Values estimated by a neural network

ML-r2SCAN+rVV10 gives the TiAl(101)/B-ended NbB2(0001) interface (remark: this method failed a lab check) a work of separation of 4.67 J/m².
ML-r2SCAN+rVV10 predicts that CuAu(101) on MoB(110) (α-MoB structure) (remark: this method failed a lab check) has a work of separation of 2.86 J/m².
ML-r2SCAN+rVV10 gives the Fe(110)/BaF2(111) interface (remark: this method failed a lab check) a work of separation of 0.64 J/m².
ML-r2SCAN+rVV10 predicts that TiN(001) on SrO-ended SrTiO3(001) (cubic perovskite structure) (remark: this method failed a lab check) has a work of separation of 0.78 J/m².
ML-r2SCAN+rVV10 predicts that the Rh(001)/rock salt-type TaN(001) interface (remark: this method failed a lab check) has a work of separation of 4.44 J/m².
ML-r2SCAN+rVV10 predicts that Cr(110) on LaOCl(001) (matlockite structure) (remark: this method failed a lab check) has a work of separation of 0.74 J/m².
ML-r2SCAN+rVV10 gives Sb(0001) on Zr-ended SrZrO3(101) (orthorhombic perovskite structure) (remark: this method failed a lab check) a work of separation of 0.41 J/m².
ML-r2SCAN+rVV10 predicts that the Na(110)/AlF3(10−10) interface (remark: this method failed a lab check) has a work of separation of 0.53 J/m².
ML-r2SCAN+rVV10 gives the K(110)/CuAlO2(01−12) interface (remark: this method failed a lab check) a work of separation of 0.58 J/m².
ML-r2SCAN+rVV10 predicts that the W(110)/W2B(101) interface (remark: this method failed a lab check) has a work of separation of 5.72 J/m².
ML-r2SCAN+rVV10 predicts that the Pb(111)/B-ended Mo2B(001) interface (remark: this method failed a lab check) has a work of separation of 1.58 J/m².
ML-r2SCAN+rVV10 predicts that the Pd(111)/tetragonal zirconia-type HfO2(001) interface (remark: this method failed a lab check) has a work of separation of 1.23 J/m².
ML-r2SCAN+rVV10 gives the TiN(001)/Pd-ended PdCoO2(0001) interface (remark: this method failed a lab check) a work of separation of 3.55 J/m².
ML-r2SCAN+rVV10 gives the Zr(0001)/LiGaO2(010) interface (remark: this method failed a lab check) a work of separation of 2.88 J/m².
ML-r2SCAN+rVV10 gives the Pd(111)/TaN-ended Ta2N(11−21) interface (remark: this method failed a lab check) a work of separation of 4.59 J/m².
ML-r2SCAN+rVV10 gives the Pt3Sn(111)/TiN(110) interface (remark: this method failed a lab check) a work of separation of 3.07 J/m².
ML-r2SCAN+rVV10 predicts that the CoAl(110)/baddeleyite-type ZrO2(−111) interface (remark: this method failed a lab check) has a work of separation of 1.35 J/m².
ML-r2SCAN+rVV10 predicts that Rh(001) on Ga2O3(01−12) (corundum structure) (remark: this method failed a lab check) has a work of separation of 2.04 J/m².
ML-r2SCAN+rVV10 gives TiN(001) on ZnTiO3(0001) (ilmenite structure) (remark: this method failed a lab check) a work of separation of 1.07 J/m².
ML-r2SCAN+rVV10 gives the CuZn(110)/SrF2(110) interface (remark: this method failed a lab check) a work of separation of 0.43 J/m².
ML-r2SCAN+rVV10 predicts that Ni(111) on Ti-ended TiB2(0001) (aluminium diboride structure) (remark: this method failed a lab check) has a work of separation of 5.57 J/m².
ML-r2SCAN+rVV10 predicts that the Pt(001)/NiSi2(110) interface (remark: this method failed a lab check) has a work of separation of 4.61 J/m².
ML-r2SCAN+rVV10 predicts that the Ce(001)/NaTaO3(010) interface (remark: this method failed a lab check) has a work of separation of 1.09 J/m².
ML-r2SCAN+rVV10 predicts that the Pt(111)/TiB(210) interface (remark: this method failed a lab check) has a work of separation of 5.04 J/m².